Task: estimate the ML-r²SCAN+rVV10 result for amorphous Ge₂₂Sb₁₇Se₆₁ (remark: a learned potential made the glass).
Answer: density 4.68 g/cm³